Rough figures, taken from calculations and perturbed at random

crystal, symmetry, system, functional, remark, result
hexagonal La2O3, P-3m1, N on O's site next to N on O's site, approximate HSE06, the host may rearrange around N_O(+2); the host may rearrange around N_O(+1); a level of N_O–N_O may be missing, Eb for N_{O}• + N_{O}•• ⇌ (N_{O}-N_{O})••• (energy cost of separating the pair) 3.75 eV
Ge, Fd-3m, "Si migration by the vacancy mechanism, diamond-cubic, on Ge's site, paired with a vacancy of Ge, charge -2, unpaired electrons: 2", approximate r2SCAN, "The lowest form has the vacancy as far from the guest as the definition allows, so they may repel, and be kept together only by the definition; At the lowest form or the saddle a carrier is only weakly bound, and spreads over much of the supercell; If the spin changes on the way, to 0 unpaired electrons, the barrier in r2SCAN could be as low as 0.39 eV; If the spin changes on the way, to 0 unpaired electrons, the barrier in HSE06 could be as low as 0.41 eV", migration energy (Em) for three-dimensional transport 0.73 eV